Machine-learning estimates, not calculations

Task: estimate the ML-estimated r2SCAN+rVV10 result for a film of SiGe(110) on ZnSnO<sub>3</sub>(11-20).
Answer: work of separation W<sub>sep</sub> 1.97 J/m^2

Q: What does ML-estimated r2SCAN+rVV10 give for a film of tetragonal MoO<sub>2</sub>(100) on Nb<sub>3</sub>Au(110)?
A: The work of separation W<sub>sep</sub> is 3.66 J/m^2.